Estimates, from a fitted model

Columns: ML-estimated band gap [electronvolts]; ML-estimated Young's modulus [GPa]; ML-estimated formation energy [eV per atom]
Sr1.7Ba0.3Sb2O7 | 4.2, 203, -2.4
Lu0.41Bi0.59HO [F-43m] | 1.5, 60, -1.5
Pd3Fe7KF28 | 2.7, 59, -2.3
Rb2SCl6 | 2.6, 20.6, -1.2